Estimates, from a fitted model

Columns: ML-estimated band gap energy [eV]; ML-estimated atomic volume [Å³]; ML-estimated Debye θ [K]; ML-estimated thermal conductivity [W/(m K)]; ML-estimated formation enthalpy [eV/atom]
SnTe₆.₇₉Bi₄S₀.₂₁: 0.20 33.0 151 0.70 -0.22
MgSc₂O₄: 5.9 11.70 677 11.5 -3.69
Sr₂.₉₉Ba₀.₀₁GaN₃: 1.4 19.28 346 2.59 -0.80
CaNb₂P₂O₁₁: 3.5 12.95 512 2.28 -2.85
In₀.₉₄₅₃Al₀.₀₄₉₈Se₀.₉₉₅B₀.₀₁: 1.3 28.3 174 2.91 -0.60
Sr3SbAs: 1.2 34.5 229 1.24 -1.20
Sr2Bi6Te3O17: 3.0 16.80 238 0.95 -1.55
Pr₃CrS₆Cl₃: 1.4 22.5 262 1.02 -1.93